{"compound": "Sr₂Ni₆Ge", "space_group": "R-3m", "method": "ML-HSE06", "estimated band gap [eV]": 0.00}
{"compound": "RbAlGeO₄", "space_group": "Pna2₁", "method": "ML-HSE06", "estimated band gap [eV]": 5.73}
{"compound": "NbTe₂O₆", "space_group": "P4₂/mnm", "method": "ML-HSE06", "estimated band gap [eV]": 0.19}
{"compound": "Mg₈Ti₂Zn₂PdO₁₆", "space_group": "Cc", "method": "ML-HSE06", "estimated band gap [eV]": 3.48}
{"compound": "RbH₃P₂O₆", "space_group": "P-1", "method": "ML-HSE06", "estimated band gap [eV]": 7.53}
{"compound": "RuBiO₃", "space_group": "R-3", "method": "ML-HSE06", "estimated band gap [eV]": 1.26}
{"compound": "KThBiO₄", "space_group": "P2₁", "method": "ML-HSE06", "estimated band gap [eV]": 3.95}
{"compound": "Cs₂Cd₃Br₈", "space_group": "C2/m", "method": "ML-HSE06", "estimated band gap [eV]": 4.20}
{"compound": "MgNi₆Mo₅As₄P₂", "space_group": "C2", "method": "ML-HSEsol", "estimated band gap [eV]": 0.19}
{"compound": "RuAg₇P₁₆", "space_group": "P2₁/c", "method": "ML-HSE06", "estimated band gap [eV]": 0.18}
{"compound": "Hg₁₂Zn₃NbTe₁₆", "space_group": "I-42m", "method": "ML-HSE06", "estimated band gap [eV]": 0.00}
{"compound": "Y₂Ti₃MnSiC₆N₁₀", "space_group": "Fm-3m", "method": "ML-HSE06", "estimated band gap [eV]": 0.58}
{"compound": "PbCrO₄ (lead chromate)", "space_group": "P2₁2₁2₁", "method": "ML-HSE06", "estimated band gap [eV]": 3.23}
{"compound": "CaGe3Se4", "space_group": "Pm", "method": "ML-HSE06", "estimated band gap [eV]": 0.95}
{"compound": "Mn2GeO5", "space_group": "I41/amd", "method": "ML-HSE06", "estimated band gap [eV]": 2.83}
{"compound": "Ag₄TeS₅", "space_group": "I4/m", "method": "ML-HSE06", "estimated band gap [eV]": 0.00}